Neural-network predictions (not calculations).

[ML-DFT-r2SCAN] orthorhombic LaTiTa (#74): position of the reflectivity dip = 576 nm
[ML-DFT-r2SCAN] tetragonal Rb2CaP4O12 (#82): highest thickness coupling coefficient k_t² = 0.89 %
[ML-r2SCAN with HSE06 band edges] VP4 deposited on Si(111), with segregated Ba (remark: this method failed a lab check): hole barrier height = 0.79 eV
[ML-DFT-r2SCAN] monoclinic TaOCl3 (#11), at 300 K: percentage contribution of four-phonon processes to the scattering of heat-carrying phonons = 22.0
[ML-r2SCAN + spin-orbit coupling] orthorhombic Cs2CaP2O7 (#62): spin-splitting coefficient αVB = 0.0000 eV Å
[ML-DFT-r2SCAN] orthorhombic ZrMn6Ga6 (#71): solar absorptance of an opaque sample = 42.8 %
[ML-DFT-r2SCAN] TiTa5O10B4 (P4/m): smallest intraband plasma frequency = 0.75 eV
[ML-r2SCAN+rVV10] cubic Pr3Y4AgN4 (#221): interband imaginary permittivity ε″ at 1 eV = 17.4